ML estimates for known or invented materials (not calculations)

We ran ML-r²SCAN+rVV10, from the Fermi surface on Ag2Te2Se (space group No. 166) and found that its ⟨ω_p⟩ is 5.07 eV.